According to ML-r2SCAN+rVV10, amorphous Ta-Y-O-N (cation ratio Ta:Y = 73:27, N/(N+O) = 0.21) (remark: a learned potential made the glass) has an energy of formation of -2.89 eV per atom.

According to ML-G0W0 with spin-orbit coupling, BiCu3Te3 [R-3] has an estimated energy band gap of 0.55 eV.

At the ML-r2SCAN+rVV10 with HSE06 band edges level, InSb(111)A on a Te(10-10) substrate shows a VBO (film − the substrate) of 0.02 eV.

At the ML-r2SCAN with hybrid band edges level, the GaN–Ga0.5Si0.5Sb1.17 interface (remark: a learned potential made the glass; this method failed a lab check) shows a conduction band offset (barrier for electrons) of 0.72 eV.

According to ML-r²SCAN, KRb3Sc8Cu4S16 [P212121] has an ε∞ (r2SCAN) of 6.81.

At the ML-r²SCAN level, amorphous Fe–Co–P (73 at.% Fe, 16 at.% Co and 11 at.% P) (remark: a learned potential made the glass) shows an energy of formation of -0.02 eV per atom.

According to ML-r²SCAN, Mg8In2Te [C2/m] has an intraband plasma frequency of 5.36 eV.

According to ML-r²SCAN, Sr2CaScAgS5 [P-1] has an electron effective mass m* of 0.71 m_0.

At the ML-r2SCAN+rVV10 level, CaGe2O5(010) on top of InP(110) (remark: this method failed a lab check) shows a work of interfacial separation of 0.79 J m⁻².

According to ML-GGA-PBEsol, Fe3B2 (201) [P4/mbm] has a surface energy per unit area of 2.69 J m⁻².

According to ML-r2SCAN+U, MnPtTeO6 [P-31c] has a formation energy per atom of -1.25 eV per atom.

According to ML-r²SCAN, Pt3Ni4 [R-3m] has an estimated energy band gap of 0.00 eV.

According to ML-r²SCAN, Sc4PtAl3 (104) [P4/mmm] has an electron work function of 3.88 eV.

At the ML-r²SCAN level, MgAu6Sb (110) [P4mm] shows an electron work function of 4.68 eV.

According to ML-r²SCAN, CuAgZnAl [P4mm] has a formation energy per atom of -0.07 eV per atom.

According to an ML model of a learned potential, amorphous La0.6Si0.37Ti0.03Ox has a density ρ of 5.01 g/cc.